Estimates from a network trained on simulations for materials that may not exist (not calculations).

With ML-r²SCAN with hybrid band edges, we obtain for amorphous La0.8Al0.2O1.5 deposited on monolayer tungsten diselenide (remark: a learned potential made the glass; this method failed a lab check) an electron injection barrier of 3.03 eV.

With ML-r²SCAN with hybrid band edges, we obtain for amorphous lanthanum lutetium oxide deposited on 4H-SiC (remark: a learned potential made the glass; this method failed a lab check) an electron injection barrier of 0.08 eV.

Calculations on amorphous Be0.6Mg0.4O0.73N0.18 on monolayer WSe2 with ML-r²SCAN with hybrid band edges (remark: a learned potential made the glass; this method failed a lab check) yield an electron injection barrier of 2.68 eV.

With ML-r²SCAN with hybrid band edges, we obtain for amorphous Mg0.6Si0.4O1.02N0.25 deposited on 4H-SiC (remark: a learned potential made the glass; this method failed a lab check) an electron injection barrier of 1.11 eV.

With ML-r²SCAN with hybrid band edges, we obtain for amorphous Nd0.6B0.4O1.5 deposited on gallium arsenide (remark: a learned potential made the glass; this method failed a lab check; 4f levels left out) an electron injection barrier of 2.43 eV.

With ML-r²SCAN with hybrid band edges, we obtain for amorphous Al0.8B0.2O1.5 deposited on AlGaAs2 (remark: a learned potential made the glass; this method failed a lab check) an electron injection barrier of 1.71 eV.

With ML-r²SCAN with hybrid band edges, we obtain for amorphous Sr0.8Si0.2O1.2 deposited on indium phosphide (remark: a learned potential made the glass; this method failed a lab check) an electron injection barrier of 2.25 eV.

With ML-r²SCAN with hybrid band edges, we obtain for amorphous Ti0.7Si0.3O1.22P0.52 on Ge (remark: a learned potential made the glass; this method failed a lab check) an electron injection barrier of 1.57 eV.

Calculations on amorphous Si2La2O7 on monolayer WSe2 with ML-r²SCAN with hybrid band edges (remark: a learned potential made the glass; this method failed a lab check) yield an electron injection barrier of 2.60 eV.

Calculations on amorphous Al0.5La0.5O0.6N0.6 deposited on 4H-SiC with ML-r²SCAN with hybrid band edges (remark: a learned potential made the glass; this method failed a lab check) yield an electron injection barrier of 0.06 eV.

With ML-r²SCAN with hybrid band edges, we obtain for amorphous Hf0.5Mg0.5O1.09N0.27 on GaN (remark: a learned potential made the glass; this method failed a lab check) an electron injection barrier of 1.30 eV.

With ML-r²SCAN with hybrid band edges, we obtain for amorphous TixGe1−xO2 (x = 0.7) deposited on silicon (remark: a learned potential made the glass; this method failed a lab check) an electron injection barrier of 0.52 eV.

With ML-r²SCAN with hybrid band edges, we obtain for amorphous Hf0.5Si0.5O1.45N0.36 deposited on gallium nitride (remark: a learned potential made the glass; this method failed a lab check) an electron injection barrier of 2.38 eV.

Calculations on amorphous Hf0.8Er0.2O1.9 deposited on 4H-SiC with ML-r²SCAN with hybrid band edges (remark: a learned potential made the glass; this method failed a lab check; 4f levels left out) yield an electron injection barrier of 0.75 eV.

Calculations on amorphous Si0.6Ho0.4O1.1N0.47 on 4H-SiC with ML-r²SCAN with hybrid band edges (remark: a learned potential made the glass; this method failed a lab check; 4f levels left out) yield an electron injection barrier of 1.48 eV.

With ML-r²SCAN with hybrid band edges, we obtain for amorphous La0.6Al0.4O0.91N0.39 deposited on gallium nitride (remark: a learned potential made the glass; this method failed a lab check) an electron injection barrier of 1.24 eV.